Estimates for ideal, clean interfaces

- Nb3Te4(10-10)/CuGaS2(110) interface: surrogate r²SCAN+rVV10 (remark: this method failed a lab check: work of separation) work of separation (WoS) 1.2 J/m²
- NdS(100)/IrP3(100) interface: surrogate r²SCAN+rVV10 (remark: this method failed a lab check: work of separation) work of separation (WoS) 1.8 J/m²
- Ir(001) deposited on AlPO4(10−12) (berlinite type): surrogate r²SCAN+rVV10 (remark: this method failed a lab check: a work of adhesion's change between two substrates) interfacial cleavage energy 0.9 J/m²
- Cu2SnTe3(101)/Pr(0001) interface: surrogate r²SCAN+rVV10 work of separation (WoS) 1.9 J/m²